Estimated by a model fitted to DFT

low quartz (SiO2), complex of Li occupying one Si site and the Hf-on-Si substitution at nearest-neighbour separation
functional: ML-predicted HSE06
remark: shallow levels aren't counted
-2/-3 ionization level above the VBM: 4.51 eV